Estimates, from a fitted model

# ML-estimated volume per atom [Å³]; ML-estimated highest optical phonon frequency [cm⁻¹]
CeGeO4 (cerium(IV) germanate): 12.67, 760
C5Dy2Na: 14.29, 1700
Nd2H6Se3O12: 12.26, 2000
RbCeAl4Se8 (Fddd): 27.1, 440
AsH2LiO5Sr: 11.70, 2000
Sr2Co2H2SF10: 12.73, 1400
NdPAu: 21.1, 260
ErV2Ge2: 17.03, 310